Estimates from a network trained on simulations (not simulated directly)

We ran ML-HSE06+SOC on Zn0.375Cd0.625Se/Hg0.4375Mg0.5625Se on ZnTe(001) (remark: this method failed a lab check) and found that its conduction band step from the first layer to the second layer is -0.1 eV.
When the (105) face of SnVIr₂ (No. 139) is calculated with ML-r2SCAN meta-GGA, the work function φ is 4.4 eV.
When a-Si₅₅C₁₅N₉H₂₁ (mass density 2.372 g cm⁻³) is calculated with ML-r2SCAN+rVV10 (remark: a learned potential made the glass), the formation energy per atom (E_form) is 0.0 eV per atom.
We ran ML-r2SCAN meta-GGA on a neutral germanium vacancy in Ta₅Ge₃ (No. 43) (Ge-rich) and found that its ΔE_f is 2.3 eV.
When the (21̄1̄1) face of Be₅ZnO₆ (No. 157) is calculated with ML-r2SCAN meta-GGA, the surface energy σ is 1.4 J/m².
We ran ML-HSE06 hybrid DFT on Ge₁₀Se₃ (No. 204) and found that its predicted electronic band gap is 0.8 eV.
We ran ML-HSE06 hybrid DFT on amorphous 49.3La₂O₃-50.7SiO₂ (mol%) (remark: a learned potential made the glass) and found that its predicted band gap including tail states is 5.4 eV.
When AlSI₇ (No. 7) is calculated with ML-HSEsol, the total (electronic + ionic) dielectric constant is 8.
We ran an ML model of a learned potential on a-Ti₀.₄₅Si₀.₃₇Y₀.₁₈O₁.₀₃₆N₀.₅₈₃ and found that its mass density (ρ) is 4.0 g/cm³.
When Pt₃Se₄S₂ (No. 14) is calculated with ML-r2SCAN+rVV10, the electron effective mass m* is 0.5 m_e.
We ran ML-r2SCAN meta-GGA on the (224̄3) face of Pt₁₅RuSi₈ (No. 146) and found that its surface energy σ is 1.6 J/m².
We ran ML-r2SCAN+rVV10 on Se₁₀H₉Br₃O₂S₂ (No. 2) and found that its m_h* is 3 m_e.
When amorphous 51.9Nb₂O₅-33.3Ta₂O₅-14.8ZrO₂ (mol%) is calculated with ML-r2SCAN with HSE06's shift (remark: a learned potential made the glass; this method failed a lab check), the predicted Tauc gap energy E_T is 4.3 eV.
We ran ML-HSE06+SOC on the Cd₀.₇₅Mg₀.₂₅S₀.₆₈₇₅Te₀.₃₁₂₅/In₀.₁₈₇₅Al₀.₃₁₂₅Ga₀.₅As heterojunction on a (001) InP substrate (remark: this method failed a lab check) and found that its valence band step from the second layer to the first layer is -0.6 eV.
We ran ML-r2SCAN+rVV10 on BP(111)B (F4̄3m) on top of ThTe(110) (Pm3̄m) (remark: this method failed a lab check) and found that its separation work is 2.3 J/m².
We ran ML-r2SCAN+rVV10 on the TiSiTe homobilayer (remark: this method failed a lab check) and found that its interfacial work of separation is 0.46 J/m².
When ScCo4Sn2Ge4 (I-42m) is calculated with ML-r2SCAN meta-GGA, the bulk modulus B is 136 GPa.
When Bi₂Te₃(0001) (R3̄m)/CuInSe₂(101) (I4̄2d) is calculated with ML-r2SCAN+rVV10 with HSE06 band edges, the valence band step from the substrate to the film is -0.1 eV.
We ran ML-r2SCAN meta-GGA on CdSiO₃ (No. 15) and found that its Tr(κ_L)/3 of the isotopically pure material at 300 K (BTE, r2SCAN functional) is 3.2 W/mK.
When Y₃GaO₆(110) (Cmc2₁)/Cu₃VSe₄(110) (P4̄3m), coincidence cell 2 is calculated with ML-r2SCAN+rVV10 with HSE06 band edges, the valence band step from the substrate to the film is -2.2 eV.
We ran ML-r2SCAN meta-GGA on the (111) face of SnFr₂O₃ (No. 63) and found that its surface energy σ is 0.4 J/m².
We ran ML-r2SCAN and r2SCAN+rVV10 on Sr2P7I (P21/m) and found that its electronic part of the relative permittivity (ε_el) is 6.4.
When a-As₃₂Ga₂₇Se₄₁ is calculated with ML-r2SCAN+D3 (remark: a learned potential made the glass), the formation energy per atom (ΔE_f) is -0.3 eV per atom.
We ran ML-r2SCAN+rVV10 on amorphous N66C34 oxide (remark: a learned potential made the glass) and found that its mass density (ρ) is 3.2 g/cm³.